Within an ML model of a learned potential, amorphous Sb55Te33Se12 is found to have a density (d) of 5.97 g cm⁻³.
Zr2Ge5Pb5O20 (I-4m2) was studied in ML-DFT (r2SCAN), where its K_0 equals 132 GPa.
TaPt2/gallium nitride (000-1) was studied in ML-r2SCAN with HSE06 band edges (remark: this method failed a lab check), where its Schottky barrier to the conduction band equals 1.32 eV.
amorphous SiTiHfOx (Si:Ti:Hf = 62:34:4) was studied in ML-r2SCAN+rVV10 (remark: a learned potential made the glass), where its per-atom formation energy equals -3.09 eV/atom.
Sr3WO6 (P21/c) was studied in ML-DFT (r2SCAN), where its electron band mass equals 1.09 m_0.
Rh as a dilute alloying solute in tetragonal Ge (No. 141) was studied in ML-DFT (r2SCAN), where its solution energy relative to the elemental solute equals -0.53 eV.
Within ML-HSE06 with spin–orbit coupling, the InGaSb (50% In)/In0.4375Al0.1875Ga0.375As0.6875Sb0.3125 heterojunction on In0.25Al0.75Sb(001) (remark: this method failed a lab check) is found to have a conduction-band offset (In0.4375Al0.1875Ga0.375As0.6875Sb0.3125 minus In0.5Ga0.5Sb) of -0.36 eV.
trigonal SrRu2Ba5 intermetallic (No. 164) was studied in ML-DFT (r2SCAN), where its estimated energy band gap equals 0.00 eV.
a-In0.17As0.14Te0.69 was studied in ML-r2SCAN+rVV10 (remark: a learned potential made the glass), where its Young's modulus equals 21.5 GPa.
Within ML-r2SCAN+U+rVV10, triclinic Li5CoI6Cl2 (No. 2) is found to have a m_h of 1.29 m_0.
Within ML-hybrid DFT (HSE06), phosphorus replacing silicon (P(Si)) in tetragonal SiS2 (No. 122) (remark: further charges may be stable) is found to have a (0/1+) level relative to the valence band maximum of 2.78 eV.
Within ML-r2SCAN+rVV10, a-Ge0.46Zr0.24Al0.22Nb0.08O1.93 (remark: a learned potential made the glass) is found to have a Young's modulus of 90 GPa.
Within an ML model of the study of adsorption in HSE06 (starting from r2SCAN's structures), the (010) surface plane of orthorhombic lanthanum rhodium boride (La2Rh5B4) (No. 69) is found to have an adsorption energy E_ads of HCOO calculated with the HSE06 hybrid functional of -3.59 eV.
triclinic C36H28CuN2O2 (No. 2) was studied in ML-r2SCAN+rVV10, where its m_h equals 13.3 m_0.
Within ML-DFT (r2SCAN), rhombohedral TbMgGa2Pd6Pt (No. 166) is found to have a bulk resistivity at room temperature of 16.8 micro-ohm cm.
Cs3TeO4Cl (P-43m) was studied in ML-hybrid DFT (HSE06), where its estimated energy band gap equals 4.90 eV.